Estimated by a model fitted to DFT

InSb(110) with a CoSn(0001) overlayer by surrogate r²SCAN+rVV10 (remark: this method failed a lab check: work of separation) -> interface separation energy 2.09 J/m2
Fm-3m Au(100) on R-3m NaScO2(10-14) by surrogate r²SCAN+rVV10 (remark: this method failed a lab check: work of separation) -> interface separation energy 0.74 J/m2
CdSnAs$_2$(100) with a FeRh(100) overlayer by surrogate r²SCAN+rVV10 (remark: this method failed a lab check: work of separation) -> interface separation energy 1.99 J/m2
SrHfO$_3$(001) with a SrNbO$_3$(010) overlayer by surrogate r²SCAN+rVV10 (remark: this method failed a lab check: work of separation) -> interface separation energy 1.37 J/m2
Pm-3n Nb3Te(100) on Pnma TiSi(001) by surrogate r²SCAN+rVV10 -> interface separation energy 3.26 J/m2
CuZn(110)/ThO$_2$(111) stack by surrogate r²SCAN+rVV10 (remark: this method failed a lab check: a work of adhesion's change between two substrates) -> work of interfacial separation per unit area 0.76 J/m2
Fm-3m Au(110) on Cmcm ZrSi(010) by surrogate r²SCAN+rVV10 -> interface separation energy 2.48 J/m2
SnO$_2$(101) with a Tc(10$\bar{1}$1) overlayer by surrogate r²SCAN+rVV10 (remark: this method failed a lab check: work of separation) -> interface separation energy 3.06 J/m2
MgS(100) with a Cu$_2$ZnGeTe$_4$(001) overlayer by surrogate r²SCAN+rVV10 -> interface separation energy 0.38 J/m2
RuS$_2$(100) with a ZnIn$_2$Se$_4$(001) overlayer by surrogate r²SCAN+rVV10 -> interface separation energy 1.17 J/m2
YSi(001) with a WC(10$\bar{1}$1) overlayer by surrogate r²SCAN+rVV10 -> interface separation energy 2.89 J/m2
CuInSe$_2$(110) with a V$_3$Ge(110) overlayer by surrogate r²SCAN+rVV10 (remark: this method failed a lab check: work of separation) -> interface separation energy 2.84 J/m2